Within ML-HSE, the (120) surface of GeO [Pca21] (from the bulk band edges) is found to have an ionization energy of 5.38 eV.
The (10-14) facet of NaSmTe2 [R-3m, No. 166] (from the bulk band edges) was studied in ML-r²SCAN (remark: 4f levels left out), where its ionization energy equals 4.97 eV.
Within ML-r2SCAN+rVV10, the (331) facet of Na4SiTe4 [P-43m, No. 215] (from the bulk band edges) is found to have an ionization energy of 4.39 eV.
Within ML-HSE, the (10-11) facet of AsGe2Si5 [P-3m1, No. 164] (from the bulk band edges) is found to have an ionization energy of 4.86 eV.
Within ML-HSE, the (0001) facet of AlCr3Na4O8 [R-3m, No. 166] (from the bulk band edges) is found to have an ionization energy of 2.95 eV.
The (011) facet of ordered Na0.5Li0.5PdF3 [P2_1, No. 4] (from the bulk band edges) was studied in ML-r²SCAN, where its ionization energy equals 6.35 eV.
The (2-1-13) facet of Ag2Br6Tc [R-3, No. 148] (from the bulk band edges) was studied in ML-HSE, where its ionization energy equals 7.09 eV.
Within ML-HSE, the (001) facet of strontium tetraborate [Pnma, No. 62] (from the bulk band edges) is found to have an ionization energy of 8.08 eV.
Within ML-r²SCAN, the (001) facet of GaO3Sc [Pnma, No. 62] (from the bulk band edges) is found to have an ionization energy of 6.56 eV.
The (010) facet of Al2MgN4Sn [Pmn2_1, No. 31] (from the bulk band edges) was studied in ML-r²SCAN, where its ionization energy equals 5.67 eV.
The (001) facet of Cl12F6Rb3Sb [C222, No. 21] (from the bulk band edges) was studied in ML-r2SCAN+U, where its ionization energy equals 7.41 eV.
The (101) facet of MgNiO7P2 [P2_1, No. 4] (from the bulk band edges) was studied in ML-HSE, where its ionization energy equals 9.25 eV.